Approximate values: calculated results with some random noise added.

[approximate r2SCAN] The free energy of solute segregation to grain boundaries for Sb in Ru at 500 K is about -0.9 eV.
In the approximate r2SCAN description of a complex of substitutional antimony and substitutional germanium in Si, the lowest energy found at a separation of 3.85 Å relative to the nearest-neighbor pair (charge state +1) is -0.10 eV.
For the Sc impurity in Ir at T = 750 K, the approximate r2SCAN segregation energy at the most favourable site is -0.6 eV.
In this work, the Schottky barrier Φn for rhombohedral Ca2Pt3O8(0001) with a bcc V(110) overlayer (remark: this method failed a lab check: a barrier's change between two metals on one substrate) at the approximate r2SCAN+rVV10 with HSE06 band edges level is 0.64 eV.
Method: approximate r2SCAN; property: ΔE_seg (Si0.75Ge0.25 bulk → interface); structure: Ga in place of Ge or Si at the interface of Si0.75Ge0.25 on Si(110) (1.19×10¹⁴ per cm²) (remark: the alloy is an ordered stand-in); value: -0.04 eV.
In the case of cubic SrN2O6(100)/olivine-type Ca2GeO4(010), the valence-band edge of SrN2O6 above that of Ca2GeO4 from approximate r2SCAN+rVV10 with HSE06 band edges is about -1.29 eV.
With exchange and correlation described by approximate r2SCAN, the ΔE_seg (Al0.25Ga0.75N bulk → interface) for iron substituted for aluminum or gallium at the interface between Al0.25Ga0.75N and the GaN(0001) substrate (2.85×10¹⁴ cm⁻²) is 0.01 eV.
This section concerns a complex of the hydrogen interstitial and a germanium-on-yttrium substitution in cubic Y2O3 (Ia-3, no. 206), whose E_bind (positive = bound) for neutral pair from neutral constituents in approximate HSE06 is about 3.01 eV.
For Ca on Al's site next to a vacancy of Al in wurtzite AlN (P63mc) (remark: Ca_Al–v_Al(-4) may not be converged; Ca_Al–v_Al can rearrange into a lower defect; v_Al can rearrange into a lower defect), the approximate PBE0 E_bind (positive = bound) for Ca_Al^{-1} + V_Al^{-3} ⇌ (Ca_Al-V_Al)^{-4} is about -0.95 eV.
According to approximate r2SCAN, the segregation energy per defect for a Σ3(111) grain boundary in Mo with a vacancy at the compressed site (2-fold supercell) equals about -2.2 eV.
Approximate r2SCAN with hybrid band edges | the interface between amorphous Ta0.6Mg0.4O1.9 and Si (remark: a learned potential made the glass; this method failed its lab check) | conduction-band edge of Ta0.6Mg0.4O1.9 above that of Si | 1.2 eV
When the Si0.5Ge0.5/Si(111) heterojunction with Mg on an interfacial Ge or Si site (1.95×10¹⁴ cm⁻²) (remark: the alloy is an ordered stand-in) is treated with approximate r2SCAN, the segregation energy from bulk Si is -0.5 eV.
